Estimates, from a fitted model

For each compound: ML-estimated c-axis length [Å]; ML-estimated bulk modulus [GPa]
I4/mcm Sr(BC)2: 6.03, 100
I4/mmm GdBr2Si2: 15.11, 30
I4/mcm Ba0.12Sr0.88Ti0.5Zr0.5O3: 8.95, 150
I4/mcm MnGa2PRh4: 6.68, 190
P63mc PH12C4Cl: 7.41, 7.1
P-6 Ca2Cd3Cu7.65Ag1.35As7: 4.739, 79
P6322 CaTa2.9Nb1.1O11: 12.36, 170
I4/mmm Sr1.4Ba0.6CoO2Cu2S2: 19.52, 74
P4/mbm SeSi2W2: 8.39, 140
P42/mnm SrMg2F6: 6.51, 77
P4/mmm Sn0.86Cu0.14Pt: 11.53, 140
P4/nmm CsCoP: 9.76, 23
I4/mmm Ba3Sc2O5F2: 20.23, 100
R-3 Co0.89Mn2.11O6Te: 13.54, 150
P-3m1 Cu0.18HfSe0.6S1.4: 11.18, 66
R-3m K4MgAs2: 28.65, 17
I-42d Ta2Al2FePt: 6.18, 210
R-3m Cs4Ru11O30: 10.14, 90
P4/n NaBF5: 6.20, 15
I4/mmm Cs2TeC2: 9.06, 18
P63/mmc KHgAs0.95P0.05: 11.80, 31
I4mm LaCoSi3: 9.70, 110
I4/mmm ZrPbPd2: 6.81, 120
P4/nmm BiCuNO: 10.80, 100